Machine-learning estimates for materials that may not exist (not calculations)

Li3O7SbY2 (P1) was studied in ML-r²SCANh, where its optical dielectric constant equals 3.3.

Ba4O12RbV3 (P63) was studied in ML-r²SCAN0, where its optical dielectric constant equals 3.0.

Within ML-r²SCANh, CdGaAlSnSb4 (P-1) is found to have an optical dielectric constant of 13.

GdI6In (C2) was studied in ML-r²SCAN, where its r2SCAN-calculated ε_inf equals 4.6.